Learned estimates of DFT results (not first-principles results):

Calculations on In0.25Al0.625Ga0.125As/GaAs, pseudomorphic on GaAs0.75P0.25(110) with ML-HSE06+SOC (remark: this method failed a lab check) yield an Ec(GaAs) - Ec(In0.25Al0.625Ga0.125As) of 0.1 eV.
Calculations on Ga–Ge–Si–Te glass (6 at.% Ga, 22 at.% Ge, 10 at.% Si and 62 at.% Te) with an ML model of a learned potential yield a density of 5.0 g/cm³.
With ML-r2SCAN+rVV10 with HSE06 band edges, we obtain for a P42/mnm SnO2(110)/I41/a HfGeO4(112) junction an Ev(SnO2) - Ev(HfGeO4) of 0.0 eV.
Calculations on BaZnLa2Ga2O8 [P2/m] with ML-r2SCAN yield a formation energy per atom of -2.8 eV atom⁻¹.